A machine-learned model estimated all of the following values to approximate the stated functional; they are not calculations or measurements. Some random noise has been added.

As for a pair made of Bi substituting for Si and W substituting for Si in zinc blende SiGe (ordered mixed crystal), the complex binding energy (neutral pair from neutral constituents, > 0 is attractive) with surrogate HSE comes out at 1.3 eV.
Q: What is the surrogate HSE binding energy (positive if they attract) (between neutral defects) for Li on Ge's site next to Na on Ge's site in diamond-cubic Ge (Fd-3m)? A: about 2.4 eV.
Property: trap binding energy (last interstitial only, all species neutral, positive if trapped); system: the defect in diamond cubic silicon made by adding Au at an interstitial site to the vacancy-dopant cluster Sb2V; surrogate HSE value: 4.6 eV.
Modelling a Cd–vacancy defect pair (Cd(Si)–V(Si)) in elemental silicon (Si) with surrogate HSE, one finds that the binding energy (positive if they attract) (between neutral defects) is about 2.5 eV.
With surrogate HSE, the pairing energy (energy released on pairing) for neutral defects for Bi on Si's site next to Fe on Si's site in zinc-blende SiGe (F-43m, an ordered alloy) is about 1.2 eV.
